tetragonal RuSi2O6 (P42/mnm); ML-HSE06, on the structure from r²SCANh; electronic contribution to the relative permittivity at the HSE06 level: 4.77